Surrogate-model predictions

[surrogate HSE06] SiC (space group P63mc), Na on the C site paired with a C vacancy in the +1 charge state, 4H: migration barrier = 4.68 eV
[surrogate r2SCAN] CdTe (space group F-43m), S_i [0], zinc-blende: migration enthalpy = 0.57 eV
[estimated HSE06] Y2O3 (space group Ia-3), interstitial Co atom carrying total charge -1, bixbyite: migration barrier = 1.22 eV
[estimated HSE06] In2O3, W atom at an interstitial site carrying total charge +2, bixbyite: migration barrier = 1.93 eV
[estimated r2SCAN] crystalline InGaZnO4, with Ga and Zn ordered in rows, Co_int with charge +3: rate-limiting migration barrier = 1.16 eV
[surrogate r2SCAN] GaSb (space group F-43m), Ta migration by the interstitial mechanism, zinc-blende, charge +2: migration barrier = 1.52 eV
[estimated r2SCAN] Al2O3 (space group C2/m), Sn atom at an interstitial site with charge +2, θ-phase: diffusion barrier = 1.12 eV
[ML-estimated r2SCAN] BeO, Mo in interstitial configuration in the +3 charge state, wurtzite: rate-limiting migration barrier = 2.17 eV
[estimated r2SCAN] fluorite-type CoSi2, substitutional Au on the Si sublattice diffusing with a Si vacancy: migration barrier = 1.77 eV
[surrogate HSE06] GeO2 (space group P42/mnm), mobile interstitial As carrying total charge +1, rutile: energy barrier for diffusion (excluding formation) = 0.78 eV
[ML-estimated r2SCAN] HfSiO4 (space group I41/amd), vanadium migration by the interstitial mechanism, zircon-type, charge +5: migration barrier = 1.04 eV
[surrogate r2SCAN] GaAs (space group F-43m), Sn_i [+1], zinc-blende: migration barrier = 1.07 eV
[estimated r2SCAN] TiSi2 (space group Fddd), F_Si + V_Si complex, C54: kinetic barrier to long-range diffusion = 1.07 eV
[estimated r2SCAN] HfO2 (space group P21/c), interstitial Fe with charge +3, monoclinic: migration barrier = 3.34 eV
[ML-r2SCAN] Ga2O3 (space group C2/m), Mo_Ga-V_Ga pair, q = -2, β-phase: energy barrier for diffusion (excluding formation) = 2.75 eV
[ML-predicted HSE06] MgO (space group Fm-3m), B migration by the interstitial mechanism, rock-salt, charge +1: kinetic barrier to long-range diffusion = 1.97 eV